Surrogate-model predictions

At the ML-predicted r2SCAN+rVV10 level, Cmcm Fe3Al2Si4(010) on Fm-3m Cs2PtCl6(110) (remark: this method failed a lab check: work of separation) shows a work of separation of 1.54 J m⁻².
According to ML-predicted r2SCAN+rVV10, P6/mmm ScB2 (0001) on P6_3mc ZnO (10-10) (remark: this method failed a lab check: work of separation) has a work of separation of 3.55 J m⁻².